Estimated by a model fitted to DFT

According to estimated HSE06, a P_Hf substitution next to substitutional S on the O sublattice in m-HfO2 (remark: shallow levels aren't counted) has a transition level above valence band (+5/+3) of 1.58 eV.
According to ML-r2SCAN, the +2 state of Be_i in zinc-blende GaSb has a hopping barrier for long-range diffusion of 0.49 eV.
At the ML-estimated HSE06 level, the Ca_C-N_C pair in 4H-SiC (P63mc) (remark: shallow levels aren't counted) shows a charge transition level (0/-1) below the conduction band minimum of 1.38 eV.
According to estimated hybrid DFT (HSE06), a complex of sulfur at a substitutional site and interstitial vanadium in diamond cubic Si (remark: shallow levels aren't counted) has a (0/+1) CTL above the VBM of 0.92 eV.